Machine-learning estimates, not calculations

{"compound": "silicon", "system": "interstitial Co next to interstitial H", "method": "ML-predicted HSE06", "remark": "shallow levels aren't counted", "transition level above valence band (+2/0) [eV]": 0.06}
{"compound": "β-Ga2O3", "space_group": "C2/m", "system": "La on Ga's site next to interstitial vanadium (V, which isn't a vacancy)", "method": "ML-estimated HSE06", "remark": "shallow levels aren't counted", "transition level above valence band (+1/0) [eV]": 3.92}
{"compound": "4H-SiC", "system": "Ge at a Si site beside Ba substituting for C", "method": "surrogate HSE06", "remark": "shallow levels aren't counted", "+2/+1 level, VBM-referenced [eV]": 0.99}
{"compound": "wurtzite AlN", "system": "nearest-neighbour configuration of a single Ni atom replacing Al and N occupying one Al site", "method": "ML-HSE06", "remark": "shallow levels aren't counted", "ε(-3/-4) referenced to the valence band edge [eV]": 5.05}
{"compound": "monoclinic HfO2", "system": "Fe_Hf-O_i complex", "method": "ML-predicted HSE06", "remark": "shallow levels aren't counted", "transition level above valence band (0/-1) [eV]": 1.45}